Surrogate-model predictions

{"compound": "CaF2", "space_group": "Fm-3m, no. 225", "system": "O_i-Y_Ca associate", "method": "estimated HSE06 hybrid DFT", "remark": "shallow levels aren't counted", "transition level above valence band (0/-1) [eV]": 4.24}
{"compound": "sinoite (Si2N2O)", "system": "H_i-V_O associate", "method": "ML-estimated HSE06 hybrid DFT", "remark": "shallow levels aren't counted", "transition level above valence band (0/-1) [eV]": 4.08}
{"compound": "4H-SiC", "space_group": "P63mc", "system": "Cr on Si's site next to vanadium (V, which isn't a vacancy) on Si's site", "method": "surrogate HSE06 hybrid DFT", "binding energy (positive if they attract) (Fermi level at the valence band's top) [eV]": -0.2}
{"compound": "zircon-type HfSiO4", "system": "diffusion of interstitial Ru, +4 charge state", "method": "ML-HSE06 hybrid DFT", "migration barrier [eV]": 1.47}
{"compound": "InGaZnO4", "space_group": "P2/m, no. 10", "system": "V_Ga-Na_In associate, ordered alloy phase", "method": "surrogate HSE06 hybrid DFT", "remark": "shallow levels aren't counted", "transition level above valence band (-1/-2) [eV]": 1.35}
{"compound": "zinc-blende BAs", "system": "diffusion of interstitial Pt, +2 charge state", "method": "ML-r2SCAN meta-GGA", "migration barrier [eV]": 1.69}
{"compound": "ferroelectric orthorhombic HfO2", "system": "Co_i-La_Hf associate", "method": "surrogate HSE06 hybrid DFT", "remark": "shallow levels aren't counted", "transition level above valence band (-1/-2) [eV]": 5.13}
{"compound": "AlN", "system": "V_Al-V_Al associate", "method": "ML-HSE06 hybrid DFT", "remark": "shallow levels aren't counted", "transition level above valence band (-4/-5) [eV]": 3.67}
{"compound": "zinc-blende InP", "space_group": "F-43m", "system": "Ga on In's site next to Ga on P's site", "method": "ML-estimated HSE06 hybrid DFT", "remark": "shallow levels aren't counted", "transition level above valence band (0/-1) [eV]": 0.9}
{"compound": "tetragonal ZrO2", "system": "diffusion of interstitial W, +3 charge state", "method": "ML-estimated HSE06 hybrid DFT", "migration barrier [eV]": 2.65}
{"compound": "NiSi2", "space_group": "Fm-3m", "system": "Ba migration by the vacancy mechanism, fluorite-type, on Ni's site, paired with a vacancy of Ni", "method": "estimated r2SCAN meta-GGA", "migration barrier [eV]": 3.62}
{"compound": "bixbyite In2O3", "space_group": "Ia-3", "system": "Mo on In's site next to interstitial Cu", "method": "surrogate HSE06 hybrid DFT", "binding energy (positive if they attract) (Fermi level at the conduction band's bottom) [eV]": 0.12}
{"compound": "cubic Y2O3", "space_group": "Ia-3, no. 206", "system": "Be_Y-Ag_Y associate", "method": "surrogate HSE06 hybrid DFT", "binding energy (positive if they attract) (Ag_Y(0) + Be_Y(0) → Ag_Y–Be_Y(0)) [eV]": 1.25}
{"compound": "α-SnO", "space_group": "P4/nmm, no. 129", "system": "Fe_i-Cl_O associate", "method": "estimated HSE06 hybrid DFT", "remark": "shallow levels aren't counted", "transition level above valence band (+2/+1) [eV]": 0.3}
{"compound": "A-La2O3", "system": "Hf_La-C_La associate", "method": "surrogate HSE06 hybrid DFT", "remark": "shallow levels aren't counted", "transition level above valence band (-2/-3) [eV]": 4.24}
{"compound": "α-Al2O3", "space_group": "R-3c", "system": "Fe on Al's site next to Ge on Al's site", "method": "surrogate HSE06 hybrid DFT", "binding energy (positive if they attract) (between neutral defects) [eV]": 2.32}
{"compound": "MgO", "system": "H_i-As_Mg associate", "method": "surrogate HSE06 hybrid DFT", "remark": "shallow levels aren't counted", "transition level above valence band (-1/-2) [eV]": 5.64}
{"compound": "rutile (TiO2)", "system": "C_O-Ba_Ti associate", "method": "estimated HSE06 hybrid DFT", "binding energy (positive if they attract) (Ba_Ti(-2) + C_O(+2) → Ba_Ti–C_O(0)) [eV]": 0.88}
{"compound": "beta-Si3N4", "space_group": "P6_3/m, no. 176", "system": "S_N-Hf_Si associate", "method": "estimated HSE06 hybrid DFT", "binding energy (positive if they attract) (Hf_Si(0) + S_N(+1) → Hf_Si–S_N(+1)) [eV]": 0.1}
{"compound": "wurtzite GaN", "space_group": "P63mc", "system": "Hf on Ga's site next to interstitial N", "method": "surrogate HSE06 hybrid DFT", "remark": "shallow levels aren't counted", "transition level above valence band (+2/+1) [eV]": 0.93}
{"compound": "Ge", "system": "diffusion of interstitial Co, +3 charge state", "method": "estimated r2SCAN meta-GGA", "migration barrier [eV]": 0.65}
{"compound": "HfZrO4", "space_group": "Pc, no. 7", "system": "Li_i-Cu_Zr associate, ordered alloy phase", "method": "ML-HSE06 hybrid DFT", "binding energy (positive if they attract) (Cu_Zr(-1) + Li_i(+1) → Cu_Zr–Li_i(0)) [eV]": 1.02}
{"compound": "β-Ga2O3", "system": "diffusion of interstitial Cd, +2 charge state", "method": "ML-predicted r2SCAN meta-GGA", "migration barrier [eV]": 0.49}
{"compound": "2H-WSe2", "system": "Si_Se-Re_W associate", "method": "ML-HSE06 hybrid DFT", "binding energy (positive if they attract) (between neutral defects) [eV]": 1.31}